Machine-learning estimates for possibly hypothetical materials (not calculations):

Within ML-r²SCAN+rVV10 with HSE06 band edges, a fluorine dopant on a sulfur site (FS) in Bi$_2$S$_3$ (Pnma, No. 62) (in the growth regime where the defect forms most readily) (remark: further charges may be stable) is found to have a formation energy with Fermi level at valence band top (charge +1) of -1.05 eV. Within ML-r²SCAN+rVV10 with HSE06 band edges, a sodium-on-selenium antisite defect (NaSe) in NaIn$_5$Se$_8$ (F-43m, No. 216) (in the growth regime where the defect forms most readily) (remark: further charges may be stable) is found to have a formation energy with Fermi level at valence band top (charge +1) of -0.24 eV. Within ML-r²SCAN with HSE06 band edges, an antimony dopant on a silicon site (SbSi) in MgSiN$_2$ (Pna2$_1$, No. 33) (in the growth regime where the defect forms most readily) (remark: further charges may be stable) is found to have a formation energy with Fermi level at valence band top (charge +1) of 0.46 eV. Within ML-r²SCAN+rVV10 with HSE06 band edges, a hydrogen interstitial defect (H$_{\mathrm{i}}$) in Na$_3$Tm$_2$InSe$_6$ (C2/m, No. 12) (in the growth regime where the defect forms most readily) (remark: further charges may be stable) is found to have a formation energy with Fermi level at valence band top (charge +1) of 0.42 eV.